Machine-learning estimates, not calculations

Ru(10-11) on top of PdTe<sub>2</sub>(0001) / ML-predicted r²SCAN+rVV10 / work of separation: 2.5 J/m²